Machine-learning estimates for possibly hypothetical materials (not simulated directly).

When Mn2Co8Sb5Pt5 (#20) is calculated with ML-DFT (r2SCAN), the predicted electronic band gap E_g with SOC included is 0.0 eV. We ran ML-DFT (r2SCAN) on GeTe7Se8O32 (#1) and found that its electron polaron binding energy is 230 meV. When the In0.3125Ga0.6875As0.75Sb0.25/GaAs0.5P0.5 heterojunction grown on ZnTe(001) is calculated with ML-HSE06 + spin-orbit coupling, the predicted bandgap of In0.3125Ga0.6875As0.75Sb0.25 is 0.26 eV. We ran ML-r²SCAN+rVV10 on Y12SbTe8As2 (P-3m1) and found that its ρ_calc is 6.0 g/cm3. When La3PO6F8 (#1) is calculated with ML-r²SCAN+rVV10 shifted to the HSE06 gap, the birefringence at a wavelength of 589 nm is 0.05. When Sc3V11C12 (#12) is calculated with ML-DFT (r2SCAN), the spectral position of the reflectivity minimum is 457 nm. We ran ML-HSE06+D3 on AgCdInSe3 (C2221) and found that its predicted smallest direct gap is 1.1 eV. We ran ML-DFT (r2SCAN) on PbCoBr6 (#148) and found that its magnetic polarization J is 0.02 T. When CrCoGe (#191) is calculated with ML-DFT (r2SCAN), the elastic constant C12 is 125 GPa. We ran ML-DFT (r2SCAN) on Lu2Hf3Si4 (#62) and found that its real relative permittivity (n² − k²) at 633 nm is 5. We ran ML-DFT (r2SCAN) on Mg3HfIr4 (Pmma) and found that its unscreened plasma energy (minimum over polarisation directions) is 5.6 eV. We ran ML-DFT (r2SCAN) on Ba6Tm4Ni3O15 (Cm) and found that its atomisation energy per atom including spin-orbit effects is 5.9 eV/atom.